Estimates from a network trained on simulations for known or invented materials (not calculations)

1. glassy Se57Si31Ge12: an ML model of a learned potential mass density ρ_m 3.44 g/cm3
2. BeZnGa2As2Te2 (P2, monoclinic), As on the Ga site: ML-HSE06 (remark: further charges may be stable) acceptor ionization energy (0/-) 1.66 eV
3. amorphous As23Sb23Ge13S41: ML-HSE06 (remark: a learned potential made the glass) estimated electronic gap not counting tail states 1.91 eV
4. Mg2HfO4 (C2/m), Nb on Hf's site: ML-DD-RSH-CAM (remark: further charges may be stable) transition level ε(+/0) measured from the VBM 4.32 eV
5. BaAg2Bi2 (P4/nmm, tetragonal): ML-r²SCAN+rVV10 E_f -0.46 eV per atom
6. Cu2ZnO3 (I-4m2, tetragonal), neutral vacancy on the Cu sublattice, Cu-rich chemical potentials: ML-r²SCAN+U defect formation energy 2.51 eV
7. Ag2BiSnTe4 (P2/m, monoclinic): ML-r²SCAN+rVV10 shear modulus G 22.7 GPa
8. Mn2VAg (Fm-3m), Ag and V on each other's sites, charge: 0: ML-r2SCAN formation energy of a close antisite pair 0.10 eV
9. glassy Ge48Te38Si9Se5: ML-r²SCAN+rVV10 (remark: a learned potential made the glass) Young modulus 35.0 GPa
10. Ni3B contact to 3C-SiC(110): ML-r2SCAN interfacial energy σ 1.86 J/m^2
11. body-centered cubic Mo, isolated Ni solute atom: ML-r2SCAN solution energy referenced to the solute's elemental chemical potential 0.87 eV
12. CuAlGe2O6 (C2/c, monoclinic): ML-r2SCAN shear modulus G 38.3 GPa
13. P63/mmc NbSe2(0001) on P21/c La2Si2O7(001): ML-r²SCAN+rVV10 with HSE06 band edges (remark: this method failed a lab check) n-type SBH 4.88 eV
14. AgGe2SbS4 (I-42m, tetragonal): ML-HSE06 + spin-orbit coupling electron effective mass 0.46 mₑ
15. (001) Mg2ZnAs2 surface (I4_1/acd, tetragonal): ML-r²SCAN+rVV10 E_surf 0.73 J/m^2
16. Ti4GeSi3 (P2_1/m, monoclinic), neutral vacancy on the Ge sublattice, Ge-rich chemical potentials: ML-r2SCAN defect formation energy 2.38 eV